Every entry in this file is a machine-learned estimate of what the listed functional would return, not a calculated or measured result. Some random noise has been added.

For Mo(110) on anti-anatase-type Mo2N(001) with H at 0.62 monolayer coverage where the two meet (remark: this method has passed no lab check, and failed one on pairs that react), the relaxed work of separation (cost per unit area of detaching the film, with the impurity on the more favourable face) expected from ML-predicted r2SCAN+rVV10 is 2.9 J/m².
In this work, the solute segregation energy (energy with the dopant at its preferred interface site less that with it in the semiconductor) for an interface between amorphous Al0.6Nd0.4O1.5 and Si(001) containing an extra Ag atom between lattice sites (remark: an idealized interface; a learned potential made the glass) at the ML-predicted r2SCAN level is -0.80 eV.
As for Br occupying one S site next to the H_S substitutional defect in monolayer MoS2, the neutral-state binding energy with ML-predicted HSE06 comes out at about 2.01 eV.
Question: For the 1NN complex of As substituting for O with an interstitial Ru atom in Al2O3 (R-3c) (remark: all defects neutral), what is the pairwise binding energy in ML-predicted HSE06? Answer: 5.3 eV.
For a system consisting of the Sn(100)/LiTaO3(10-10) (lithium niobate structure) interface with 5.7e14 atoms/cm² of O (remark: not checked against measurements), the ML-predicted r2SCAN relaxed adhesion energy (work per area to split the interface, minimized over which surface keeps the impurity) is 0.6 J/m².
In the ML-predicted r2SCAN description of S on a host lattice site in the interfacial region of ZrGe/Si(001) (remark: an idealized interface), the solute segregation energy (energy with the dopant at its preferred interface site less that with it in the semiconductor) is -2.69 eV.
